All values below are estimates from a machine-learned model of what the named method would give, not calculations or measurements. Some random noise has been added.

Evaluating the bulk-to-interface transfer energy (dopant energy at the best interface site minus that in the semiconductor) for the Ir2Si/Ge(110) interface with Mg on the Ge sublattice (remark: an idealized interface) with ML-predicted DFT (r2SCAN) gives -2.1 eV.
Note on the Hf(i)-Al(Ge) associate in zinc-blende SiGe (F-43m, No. 216, ordered alloy structure): association energy for neutral defects (isolated defects minus complex) with ML-predicted hybrid DFT (HSE06) is about 1.6 eV.
With ML-predicted DFT (r2SCAN), the interfacial segregation energy for an interface between Sn and SiGe(001) containing an extra Ti atom between lattice sites (remark: an idealized interface) is -1.3 eV.
Result for the Ru interstitial at the ZrMo2/Si(111) interface (remark: an idealized interface), ML-predicted DFT (r2SCAN) level, segregation energy (final minus initial energy as the dopant leaves the semiconductor interior for the best interface site): -2.6 eV.
We consider a Zr–Ta defect pair (Zr_i–Ta_i) in Si, for which the ML-predicted hybrid DFT (HSE06) Eb (positive if bound) for neutral pair from neutral constituents is 1.3 eV.
The ML-predicted hybrid DFT (HSE06) functional places the E_bind (neutral defects, isolated defects minus complex) for an interstitial Co atom next to a Ti dopant on a Zn site in indium gallium zinc oxide (P2/m, an ordered alloy) at 0.3 eV.
The binding energy for a pair of adjacent defects in 1L-MoSe2 comprising the Hf adatom and substitutional C on the Se site (remark: all defects neutral), according to ML-predicted hybrid DFT (HSE06), is 2.48 eV.
For the incremental binding energy (separate cluster and interstitial minus the combined complex, all neutral) for the defect in diamond-cubic Ge (Fd-3m) made by adding the Zr interstitial to the vacancy-dopant cluster Al3V, the ML-predicted hybrid DFT (HSE06) value is about 2.24 eV.
Based on ML-predicted r²SCAN+rVV10, the relaxed interfacial work of separation for an interface holding 1.2e15 atoms/cm² of O between CuPd(110) and delafossite-structured PtCoO2(01-12) (remark: this method has passed no lab check, and failed one on pairs that react) is estimated at 1.9 J/m2.
Within ML-predicted hybrid DFT (HSE06), the incremental interstitial binding energy for a dopant-vacancy complex of composition GaV in diamond-cubic germanium after capturing Ta at an interstitial site (remark: all defects neutral) comes to 2.77 eV.
